# Properties predicted by machine learning for real and hypothetical materials

According to ML-r2SCAN, Y4Cu8Ge2As3S3 [Pm] has a C_abs/V of a small sphere in water (700–1350 nm) of 5.78 μm²/μm³.
According to ML-r2SCAN, InLa₁₁ [#191] has a C_abs/V of a small sphere in water (700–1350 nm) of 3.14 μm²/μm³.
At the ML-r2SCAN level, LaRhGe₂ [#71] shows a C_abs/V of a small sphere in water (700–1350 nm) of 6.12 μm²/μm³.
According to ML-r²SCAN+rVV10, BSb₄Te₇ [#164] has a C_abs/V of a small sphere in water (700–1350 nm) of 1.95 μm²/μm³.